Surrogate-model predictions

Formula	Theory	Work of interfacial separation [J m⁻²]
magnesium germanium phosphide (100) (I-42d)/CaNb$_2$O$_4$ (010) (Pbcm)	ML-r2SCAN+rVV10	1.2